The numbers that follow are not calculations or measurements: all are machine-learned estimates of what the specified method would give. Some random noise has been added.

In this work, the pair binding energy for neutral defects (energy released on pairing) for a titanium–scandium defect pair (Ti_{i}–Sc_{Zn}) in ZnGaInO4 (#10, modeled as an ordered alloy) at the ML-estimated hybrid DFT (HSE06) level is -0.9 eV.
ML-estimated hybrid DFT (HSE06) predicts the E_bind for neutral defects (> 0 is attractive) for a silicon–iron defect pair (Si_O–Fe_Be) in bromellite (beryllium oxide) to be about 6.6 eV.
The complex binding energy (isolated defects minus complex) for neutral pair from neutral constituents for the Mn_i–Zr_i center in monoclinic zirconia (P2_1/c), according to ML-estimated hybrid DFT (HSE06), is about 0.1 eV.
At the ML-estimated hybrid DFT (HSE06) level, the pair binding energy for neutral defects (positive means attraction) for the As-W pair (As_N–W_i) in h-boron nitride (P6_3/mmc) is 0.4 eV.
The ML-estimated hybrid DFT (HSE06) result for the binding energy E_b (neutral pair from neutral constituents, positive means attraction) of an interstitial Ru atom neighboring an interstitial Ti atom in cubic CaF2 (#225) is about 1.5 eV.
At the ML-estimated hybrid DFT (HSE06) level, the binding energy (positive if they attract) (between neutral defects) for Bi on O's site next to interstitial O in hexagonal La2O3 (P-3m1) is 0.5 eV.
Based on ML-estimated hybrid DFT (HSE06), the pairing energy (neutral defects, positive means attraction) for Re on Al's site next to interstitial Mn in α-Al2O3 (R-3c) is estimated at 2.06 eV.
With exchange and correlation described by ML-estimated hybrid DFT (HSE06), the binding energy of the complex for neutral defects (> 0 is attractive) for interstitial Mo next to interstitial S in BN (F-43m) is 4.40 eV.
